Calculated results with some random noise added

A F–vacancy defect pair (F<sub>O</sub>–Vac<sub>Hf</sub>) in tetragonal hafnium silicate in I4<sub>1</sub>/amd was studied in approximate DFT-HSE06 (remark: F_O–v_Hf(-5) has rearranged away from the named sites; the host may rearrange around F_O–v_Hf(-5); F_O–v_Hf(-5) may not be converged), where its trap depth E<sub>c</sub> − E<sub>t</sub> (5-/3-) equals -0.08 eV.
Within approximate DFT-HSE06, a Li–Mg defect pair (Li<sub>Al</sub>–Mg<sub>Al</sub>) in 2H-aluminum nitride is found to have a trap depth E<sub>c</sub> − E<sub>t</sub> (0/+) of 4.83 eV.